| compound | space group | system | functional | barrier height for migration [eV] |
|---|---|---|---|---|
| BaBi2SnS6 | P21/m | Bi migration by the interstitial mechanism, charge: 2, path: the easiest | ML-HSE06 on a learned potential's paths | 0.8 |
| V2O5 | C2/c | O migration by the vacancy mechanism, charge: -2, path: the easiest | ML-HSE06 on a learned potential's paths | 0.9 |
| tetragonal Ta2Se | P4/nmm, no. 129 | migration of the Se vacancy, path: the easiest | ML-r2SCAN+rVV10 on a learned potential's paths | 1.6 |
| In4PAs3 | P-43m | In migration by the interstitial mechanism, charge: 3, path: the easiest | ML-r2SCAN+rVV10 on a learned potential's paths | 0.8 |
| cubic Sb3Al | Fm-3m, no. 225 | migration of the Sb vacancy, path: the easiest | ML-r2SCAN on a learned potential's paths | 0.4 |
| orthorhombic InZr3Hf4 | Immm, no. 71 | migration of the Zr vacancy, path: the easiest | ML-r2SCAN on a learned potential's paths | 0.9 |
| AcBS3 | Pna21 | Ac migration by the vacancy mechanism, charge: 2, path: the easiest | ML-r2SCAN+rVV10 on a learned potential's paths | 1.6 |
| cubic InP | F-43m, no. 216 | interstitial In (In_i) diffusion, ion charge: 3, path: the easiest | ML-r2SCAN+rVV10 on a learned potential's paths | 0.9 |